The (121) surface of InSbS in Pnma was studied in ML-r2SCAN+rVV10, where its E<sub>vac</sub> − E<sub>VBM</sub> equals 5.4 eV.
Within ML-hybrid DFT (HSE06), Ca3Ag2Cl8 in R-3m is found to have an estimated electronic band gap of 5.0 eV.
Within ML-r2SCAN+rVV10, Ti<sub>3</sub>AlC<sub>2</sub>(0001) deposited on SnS<sub>2</sub>(0001) (remark: this method failed a lab check) is found to have a work per unit area to separate the interface into two free surfaces of 4.3 J/m^2.
Within ML-HSE06 on a learned potential's paths, O vacancy migration in SnAl<sub>2</sub>ZnO<sub>6</sub> in No. 146 (ion charge: -2, path: the easiest) is found to have a migration energy ΔE<sub>m</sub> of 1.3 eV.